La3GaPAs (space group No. 164) was studied in ML-DFT-r2SCAN, where its imaginary part of the interband dielectric function at 1.5 eV equals 10.2.
Within ML-DFT-r2SCAN, ordered Zr0.5Ti0.5Al0.75Ga0.25CoIr (space group No. 115) is found to have an imaginary part of the interband dielectric function at 1.5 eV of 14.4.
Within ML-r²SCAN+rVV10, La2NbSn3Sb3Se (space group No. 11) is found to have an imaginary part of the interband dielectric function at 1.5 eV of 20.1.
CaPd (space group No. 221) was studied in ML-DFT-r2SCAN, where its imaginary part of the interband dielectric function at 1.5 eV equals 17.5.
Within ML-DFT-r2SCAN, Ce2TiIr3Ge4 (space group No. 115) is found to have an imaginary part of the interband dielectric function at 1.5 eV of 23.1.
Within ML-DFT-r2SCAN, RhGa3Zn4 (space group R-3m) is found to have an imaginary part of the interband dielectric function at 1.5 eV of 27.0.
ZrPt2Cu (space group R-3m) was studied in ML-DFT-r2SCAN, where its imaginary part of the interband dielectric function at 1.5 eV equals 21.4.
TaZrRh2 (space group No. 225) was studied in ML-DFT-r2SCAN, where its imaginary part of the interband dielectric function at 1.5 eV equals 16.1.
Within ML-DFT-r2SCAN, La2VAgCu (space group No. 11) is found to have an imaginary part of the interband dielectric function at 1.5 eV of 27.3.
YZn2ZrPd4 (space group No. 215) was studied in ML-DFT-r2SCAN, where its imaginary part of the interband dielectric function at 1.5 eV equals 8.7.
Within ML-DFT-r2SCAN, La2MnSiN (space group No. 123) is found to have an imaginary part of the interband dielectric function at 1.5 eV of 17.8.
ScAl5Cd (space group No. 123) was studied in ML-DFT-r2SCAN, where its imaginary part of the interband dielectric function at 1.5 eV equals 33.2.